Estimated by a model fitted to DFT

wurtzite GaN (P63mc), Mn at an interstitial site directly beside substitutional Zn on the Ga site
functional: ML-HSE06
neutral binding energy: 2.99 eV

3C-SiC, S at a Si site beside substitutional Ag on the C sublattice
functional: surrogate HSE06
remark: shallow levels aren't counted
thermodynamic charge transition level (+1/0) from the valence band: 0.9 eV